Calculated results with some random noise added

With approximate HSE06, we obtain for H$_\text{i}$–In$_\text{Si}$ in Si a pairing energy for Fermi level at the valence band maximum (> 0 is attractive) of 0.97 eV. Calculations on v$_\text{Ge}$–B$_\text{Ge}$ in Ge with approximate HSE06 yield a pairing energy for (B$_\text{Ge}$-v$_\text{Ge}$)$^{×}$ from B$_\text{Ge}$′ + v$_\text{Ge}^{×}$ + h⁺ (> 0 is attractive) of 0.03 eV.